Estimates for ideal, clean interfaces

Compound & Method & Remark & Work of separation W$_{sep}$ [J/m2] \\
\hline
Imm2 Cu2SnTe3(010) on P63/mmc V2AlC(10-10) & surrogate r2SCAN+rVV10 & - & 1.1 \\
KCl (100) [Fm$\bar{3}$m]/GaSe (0001) [P$\bar{6}$m2] junction & surrogate r2SCAN+rVV10 & - & 0.2 \\
ScAuSn (100) [F$\bar{4}$3m]/CaTe (100) [Fm$\bar{3}$m] junction & surrogate r2SCAN+rVV10 & - & 1.2 \\
Li (110)/NaTaO$_{3}$ (001) (orthorhombic perovskite structure) & surrogate r2SCAN+rVV10 & this method failed a lab check: a work of adhesion's change between two substrates & 1.4 \\
PrMg$_{2}$ (111) [Fd$\bar{3}$m]/Mo$_{3}$Ge (111) [Pm$\bar{3}$n] junction & surrogate r2SCAN+rVV10 & - & 3.2 \\
GaP (110) [F$\bar{4}$3m]/ZnTe (110) [F$\bar{4}$3m] junction & surrogate r2SCAN+rVV10 & - & 0.2 \\
PdCoO$_{2}$ (0001) [R$\bar{3}$m]/CrB$_{4}$ (001) [Pnnm] junction & surrogate r2SCAN+rVV10 & - & 5.3 \\
ErSb (100) [Fm$\bar{3}$m]/SiC (100) [F$\bar{4}$3m] junction & surrogate r2SCAN+rVV10 & this method failed a lab check: work of separation & 3 \\
I41/a HfGeO4(112) on I-42d AgAlTe2(101) & surrogate r2SCAN+rVV10 & - & 0.9 \\
Mg (10$\bar{1}$1) [P6$_{3}$/mmc]/HfN (100) [Fm$\bar{3}$m] junction & surrogate r2SCAN+rVV10 & - & 1.3 \\
TaB$_{2}$ (10$\bar{1}$1) [P6/mmm]/GeO$_{2}$ (110) [P4$_{2}$/mnm] junction & surrogate r2SCAN+rVV10 & this method failed a lab check: work of separation & 1.2 \\
MgMoN$_{2}$ (10$\bar{1}$0) [P6$_{3}$/mmc]/Pb$_{3}$O$_{4}$ (110) [Pbam] junction & surrogate r2SCAN+rVV10 & - & 1.3 \\
FePt (101) [P4/mmm]/CaGa$_{2}$As$_{2}$ (11$\bar{2}$0) [R$\bar{3}$m] junction & surrogate r2SCAN+rVV10 & this method failed a lab check: work of separation & 2.2 \\
Pm-3m CsPbCl3(100) on I-42d AgGaS2(101) & surrogate r2SCAN+rVV10 & - & 0.5 \\
VIr$_{3}$ (111) [Pm$\bar{3}$m]/NbRh$_{3}$ (111) [Pm$\bar{3}$m] junction & surrogate r2SCAN+rVV10 & - & 6.1 \\
YMg (110) [Pm$\bar{3}$m]/YCuS$_{2}$ (100) [Pnma] junction & surrogate r2SCAN+rVV10 & this method failed a lab check: work of separation & 1.3 \\
ScRh$_{3}$ (110) [Pm$\bar{3}$m]/HoMg (100) [Pm$\bar{3}$m] junction & surrogate r2SCAN+rVV10 & - & 4.3 \\
Pm-3n Mo3Ga(111) on C2/m Nb6C5(11-1) & surrogate r2SCAN+rVV10 & - & 4 \\
FeCo (110) [Pm$\bar{3}$m]/YPt$_{2}$ (110) [Fd$\bar{3}$m] junction & surrogate r2SCAN+rVV10 & - & 3.4 \\
Sr(001) on CaMoO4(112) (scheelite structure) & surrogate r2SCAN+rVV10 & this method failed a lab check: a work of adhesion's change between two substrates & 1 \\
FeP$_{2}$ (101) [Pnnm]/SiSe$_{2}$ (110) [Ibam] junction & surrogate r2SCAN+rVV10 & - & 0.4 \\
RuAl (100) [Pm$\bar{3}$m]/YCu$_{5}$ (0001) [P6/mmm] junction & surrogate r2SCAN+rVV10 & - & 4.4 \\
P4/mbm YB4(100) on Fm-3m Pd(111) & surrogate r2SCAN+rVV10 & - & 3.6 \\
TmIn$_{3}$ (100) [Pm$\bar{3}$m]/ZrB$_{2}$ (10$\bar{1}$1) [P6/mmm] junction & surrogate r2SCAN+rVV10 & - & 2.5 \\